Estimated by a model fitted to DFT

Cu3Au(111) bonded to WO2(111) (tugarinovite structure) by surrogate r2SCAN+rVV10 (remark: this method has passed no lab check, and failed one on pairs that react) => work of interfacial separation per unit area 1.83 J m-2
C2/m Nb6C5(110) on F-43m InP(110) by surrogate r2SCAN+rVV10 (remark: this method failed a lab check: work of separation) => interface separation energy 1.96 J m-2
ScRh3(100)/NbC(100) interface by surrogate r2SCAN+rVV10 => interface separation energy 3.61 J m-2
Zr(10-10)/TiO2(101) (P42/mnm) interface by surrogate r2SCAN+rVV10 (remark: this method failed a lab check: work of separation) => interface separation energy 3.33 J m-2
P6/mmm YB2(11-20) on Cmce CoGe2(201) by surrogate r2SCAN+rVV10 => interface separation energy 2.82 J m-2
CuAu(001)/Y6WO12(11-20) interface by surrogate r2SCAN+rVV10 (remark: this method failed a lab check: work of separation) => interface separation energy 1.42 J m-2
TiSe(10-10)/CuGaSe2(110) interface by surrogate r2SCAN+rVV10 (remark: this method failed a lab check: work of separation) => interface separation energy 0.51 J m-2
LaTe(100)/body-centered cubic W(100) interface by surrogate r2SCAN+rVV10 => interface separation energy 2.56 J m-2
Ni2Si(001)/SrZn2P2(0001) interface by surrogate r2SCAN+rVV10 (remark: this method failed a lab check: work of separation) => interface separation energy 2 J m-2
Yb(100)/MgGeN2(010) interface by surrogate r2SCAN+rVV10 (remark: this method failed a lab check: work of separation) => interface separation energy 2.18 J m-2
ScPt3(110)/Ga2AsP(001) [zincblende (100)] interface by surrogate r2SCAN+rVV10 (remark: this method failed a lab check: work of separation) => interface separation energy 2.73 J m-2
Ti9Se2(100)/Al(110) interface by surrogate r2SCAN+rVV10 => interface separation energy 3.37 J m-2